Within ML-r2SCAN with HSE06 band edges, Al at the Ca position in double perovskite Ca3TeO6 (in the growth that favours it most) (remark: further charges may be stable) is found to have a ΔHf (EF = E_VBM + Eg/2) of 1.41 eV.
The H interstitial in Ga2S3 (space group I4_1/amd) (in the growth that favours it most) was studied in ML-r2SCAN with HSE06 band edges (remark: further charges may be stable), where its ΔHf (EF = E_VBM + Eg/2) equals 0.67 eV.
N at the S position in Nb2S9 (space group P-1) (in the growth that favours it most) was studied in ML-r2SCAN+rVV10 with HSE06 band edges (remark: further charges may be stable), where its ΔHf (EF = E_VBM + Eg/2) equals 2.33 eV.
Within ML-r2SCAN with HSE06 band edges, Ca vacancy in CaV2O6 (space group Pbcn) (in the growth that favours it most) (remark: further charges may be stable) is found to have a ΔHf (EF = E_VBM + Eg/2) of 2.38 eV.
Al at the Zr position in Mo2ZrO8 (space group C2/m) (in the growth that favours it most) was studied in ML-r2SCAN+rVV10 with HSE06 band edges (remark: further charges may be stable), where its ΔHf (EF = E_VBM + Eg/2) equals 0.98 eV.
N on Si's site in Ac2MgSiN4 (space group I-4) (in the growth that favours it most) was studied in ML-r2SCAN with HSE06 band edges (remark: further charges may be stable), where its ΔHf (EF = E_VBM + Eg/2) equals 5.63 eV.
Within ML-r2SCAN+rVV10 with HSE06 band edges, a vacancy on the Ge sublattice in Ge2SeO (space group P2_1/m) (in the growth that favours it most) (remark: further charges may be stable) is found to have a ΔHf (EF = E_VBM + Eg/2) of 0.42 eV.
Within an ML model of the study of a defect (r2SCAN, against HSE06's band edges), Al on Zn's site in CdZnSi2As4 (space group I-4) (remark: further charges may be stable) is found to have a defect formation energy (DFE) with EF at the center of the band gap, under defect-favoring growth conditions of 0.35 eV.
Vanadium at the O position in IrCaO4 (space group P2/c) (in the growth that favours it most) was studied in ML-r2SCAN with HSE06 band edges (remark: further charges may be stable), where its ΔHf (EF = E_VBM + Eg/2) equals 5.26 eV.
Si at the Te position in Ga7Te10 (space group R32) was studied in an ML model of the study of a defect (r2SCAN+rVV10, against HSE06's band edges) (remark: further charges may be stable), where its defect formation energy (DFE) with EF at the center of the band gap, under defect-favoring growth conditions equals 1.55 eV.
The H interstitial in Al2CS (space group P-4m2) (in the growth that favours it most) was studied in ML-r2SCAN with HSE06 band edges (remark: further charges may be stable), where its ΔHf (EF = E_VBM + Eg/2) equals 0.21 eV.
Within ML-r2SCAN with HSE06 band edges, interstitial Zn in ZnH2O (space group P3m1) (in the growth that favours it most) (remark: further charges may be stable) is found to have a ΔHf (EF = E_VBM + Eg/2) of 1.91 eV.
The H interstitial in AlHg2CuTe4 (space group I-4) was studied in an ML model of the study of a defect (r2SCAN+rVV10, against HSE06's band edges) (remark: further charges may be stable), where its defect formation energy (DFE) with EF at the center of the band gap, under defect-favoring growth conditions equals 1.71 eV.
Hf on the S site in HfP2S6 (space group Fdd2) (in the growth that favours it most) was studied in ML-r2SCAN+rVV10 with HSE06 band edges (remark: further charges may be stable), where its ΔHf (EF = E_VBM + Eg/2) equals 4.08 eV.
Ba at the K position in cubic K2CsSb (in the growth that favours it most) was studied in ML-r2SCAN+rVV10 with HSE06 band edges (remark: further charges may be stable), where its ΔHf (EF = E_VBM + Eg/2) equals 0.17 eV.
A vacancy on the Mo sublattice in Mo8MgCa7O32 (space group R32) (in the growth that favours it most) was studied in ML-r2SCAN with HSE06 band edges (remark: further charges may be stable), where its ΔHf (EF = E_VBM + Eg/2) equals 6.21 eV.
Within ML-r2SCAN with HSE06 band edges, As at the P position in RuP4 (space group P-1) (in the growth that favours it most) (remark: further charges may be stable) is found to have a ΔHf (EF = E_VBM + Eg/2) of 0.20 eV.
C at the O position in AlSiO3 (space group P-31m) (in the growth that favours it most) was studied in ML-r2SCAN with HSE06 band edges (remark: further charges may be stable), where its ΔHf (EF = E_VBM + Eg/2) equals 4.57 eV.
Interstitial Li in La3SnO6 (space group R-3) was studied in an ML model of the study of a defect (r2SCAN, against HSE06's band edges) (remark: further charges may be stable), where its defect formation energy (DFE) with EF at the center of the band gap, under defect-favoring growth conditions equals 0.87 eV.
Interstitial Cl in Cu2CdGeSe3S (space group Cm) (in the growth that favours it most) was studied in ML-r2SCAN with HSE06 band edges (remark: further charges may be stable), where its ΔHf (EF = E_VBM + Eg/2) equals 2.71 eV.
The K interstitial in AlGaO3 (space group R-3) was studied in an ML model of the study of a defect (r2SCAN, against HSE06's band edges, with one trapped carrier's self-interaction removed) (remark: further charges may be stable), where its defect formation energy (DFE) with EF at the center of the band gap, under defect-favoring growth conditions equals 8.37 eV.
Within an ML model of the study of a defect (r2SCAN, against HSE06's band edges), Ti at the Al position in Al4C2SeS (space group I-4) (remark: further charges may be stable) is found to have a defect formation energy (DFE) with EF at the center of the band gap, under defect-favoring growth conditions of 1.99 eV.
Al at the Hf position in HfSe2 (space group P-3m1) (in the growth that favours it most) was studied in ML-r2SCAN+rVV10 with HSE06 band edges (remark: further charges may be stable), where its ΔHf (EF = E_VBM + Eg/2) equals 0.48 eV.
A vacancy on the O sublattice in GaTlRb2O4 (space group I-4) (in the growth that favours it most) was studied in ML-r2SCAN with HSE06 band edges (remark: further charges may be stable), where its ΔHf (EF = E_VBM + Eg/2) equals 0.54 eV.